Neural-network predictions (not first-principles results)

Calculations on a neutral Br vacancy in Na2SbBr5 (C2) (Br-rich) with ML-r2SCAN+rVV10 yield a formation enthalpy of 2.0 eV.
With ML-HSE06+SOC, we obtain for InP/In0.5625Al0.4375As on AlSb(001) (remark: this method failed a lab check) a ΔE_c (In0.5625Al0.4375As relative to InP) of 0.1 eV.
With ML-r2SCAN meta-GGA, we obtain for Ti5F2Cr4 (Cmmm) a bulk elastic modulus of 113 GPa.
With ML-r2SCAN meta-GGA, we obtain for glassy Ge0.59Sb0.1Se0.31 (remark: a learned potential made the glass) a static relative permittivity ε_r of 24.
Calculations on the ZrOs2–BeTe(110) interface with ML-r2SCAN meta-GGA yield an interface energy per unit area of 0.8 J/m².
With ML-RPBE, we obtain for the (001) surface plane of La3Sb2Te (Immm) an O adsorption energy (RPBE) of -0.9 eV.
Calculations on the Cd(0001)–1L-Sb2Te3 interface with ML-r2SCAN+rVV10 yield a work per unit area to rigidly separate the interface of 0.5 J/m².
With ML-HSE06 hybrid DFT, we obtain for NiSbO(PO4) (P2_12_12_1) a predicted VBM–CBM gap of 4.5 eV.
Calculations on Ti2N(111) covered by Fe(110) with ML-r2SCAN+rVV10 (remark: this method failed a lab check) yield a work of separation W_sep of 3.5 J/m².
With ML-r2SCAN meta-GGA, we obtain for PrScSb2P2Pt16 (Cc) an ω_p of 2.3 eV.
Calculations on CaZnSnO4 (Imma) (temperature: 300 K) with ML-r2SCAN meta-GGA yield an isotopically pure lattice thermal conductivity of 6 W/(m·K).
Calculations on the (211) surface plane of WSrB4 (Pbam) with ML-r2SCAN meta-GGA yield an electron work function of 3.3 eV.
With ML-r2SCAN meta-GGA, we obtain for glassy Ba0.55Pb0.4Bi0.05O1.03 (remark: a learned potential made the glass) a static relative permittivity ε_r of 15.
With ML-r2SCAN with HSE06 band edges, we obtain for a Cl atom occupying an O lattice site in LiCd2GaO4 (Pc) (remark: further charges may be stable) a transition level ε(+/0) measured from the VBM of 2.5 eV.
Calculations on Sc2Mg2Ag (P6_3/mcm) with ML-r2SCAN meta-GGA yield a bulk elastic modulus of 57 GPa.
Calculations on a N atom occupying an O lattice site in KErO2 (R-3m) with ML-r2SCAN with HSE06 band edges (remark: further charges may be stable; 4f levels left out) yield a transition level ε(0/−) measured from the VBM of 2.5 eV.